Machine-learning estimates, not calculations

Crystal, Symmetry, Case, Functional, Remark, Result
diamond-cubic Ge, Fd-3m, Ga_Ge-O_i complex, estimated HSE06, -, neutral binding energy 0.12 eV
Y2O3, Ia-3, "K_Y–V_Y complex [-5], bixbyite", ML-predicted HSE06, -, migration barrier 2.48 eV
MoS2, P63/mmc, "Cl migration by the interstitial mechanism, bulk 2H, charge +1", ML-predicted r2SCAN, -, migration barrier 0.58 eV
NiSi2, Fm-3m, "indium migration by the vacancy mechanism, fluorite-type, on Si's site, paired with a vacancy of Si", ML-predicted r2SCAN, -, activation energy for migration 1.92 eV
4H-SiC, P63mc, "complex of boron in place of one carbon atom and an extra, interstitial beryllium atom", ML-estimated HSE06, -, fixed-charge binding energy for B_C(-1) + Be_i(+2) → B_C–Be_i(+1) 2.05 eV
rutile SnO2, P42/mnm, substitutional Cl on the O site paired with a single Ga atom replacing O at nearest-neighbour distance, ML-predicted HSE06, shallow levels aren't counted, CBM-referenced depth of ε(+1/0) 0.79 eV
zinc-blende GaAs, -, W_Ga substitutional defect immediately neighbouring the O_As substitutional defect, surrogate HSE06, shallow levels aren't counted, transition level above valence band (0/-1) 1.3 eV
ZrO2, -, "Hf_Zr–V_Zr complex carrying total charge -4, tetragonal", surrogate r2SCAN, -, hopping barrier for long-range diffusion 3.2 eV
GaP, -, "Pd interstitial carrying total charge 0, zinc-blende", ML-estimated r2SCAN, -, migration energy 0.4 eV
α-quartz SiO2, P3221, S_O-Zn_Si pair, ML-estimated HSE06, shallow levels aren't counted, transition level above valence band (0/-1) 3.44 eV
2H-WS2, -, N-on-S substitution and an extra Cu atom between lattice sites on neighbouring sites, ML-estimated HSE06, -, binding energy (positive if they attract) (between neutral defects) 2.28 eV
CaF2, Fm-3m, "vacancy-mediated Ge diffusion, fluorite-type, on Ca's site, paired with a vacancy of Ca, charge 0", ML-predicted r2SCAN, -, migration barrier 2.03 eV
zinc-blende SiGe, -, "complex of the C_Ge substitutional defect and an interstitial H atom at nearest-neighbour separation, an ordered alloy", ML-estimated HSE06, shallow levels aren't counted, ε(+1/0) − E_V 0.29 eV
wurtzite GaN, -, Cr_i-Ni_i pair, surrogate HSE06, shallow levels aren't counted, transition level above valence band (+3/+2) 0.71 eV
α-Al2O3, -, Cr interstitial directly beside interstitial Cu, ML-predicted HSE06, -, binding energy evaluated at the conduction band's bottom 0.82 eV
CuAu-type InGaAs2, -, "Hf on In's site next to O on As's site, an ordered alloy", ML-predicted HSE06, -, charge-conserving binding energy for Hf_In(+1) + O_As(+1) → Hf_In–O_As(+2) -0.11 eV
InGaZnO4, P2/m, "Li on Zn's site next to Y on Ga's site, an ordered alloy", ML-HSE06, -, "binding energy, neutral complex from neutral partners 0.19 eV"
cuprite Cu2O, -, Be_Cu substitutional defect next to a single As atom replacing Cu, estimated HSE06, shallow levels aren't counted, +2/+1 transition level relative to the CBM (downward) 1.59 eV
diamond, -, interstitial Na next to interstitial O, ML-predicted HSE06, -, binding energy of the complex formed via Na_i(+1) + O_i(0) → Na_i–O_i(+1) 0.97 eV
monoclinic HfO2, P21/c, W_Hf-W_Hf pair, ML-estimated HSE06, -, complex binding energy for total charge +2 0.09 eV
CdTe, -, "interstitially diffusing W in charge state +6, zinc-blende", estimated r2SCAN, -, migration barrier 1.82 eV
wurtzite BeO, -, "extra, interstitial H atom paired with a Li interstitial", ML-predicted HSE06, shallow levels aren't counted, position of the 0/-2 level above the VBM 9.01 eV
α-quartz GeO2, -, Na on Ge's site next to P on O's site, surrogate HSE06, -, defect-pair binding energy for Na_Ge(-3) + P_O(0) → Na_Ge–P_O(-3) 1.06 eV
In2O3, Ia-3, "Br hopping via vacancies, bixbyite, on O's site, paired with a vacancy of O, charge +3", ML-r2SCAN, -, migration barrier 2.11 eV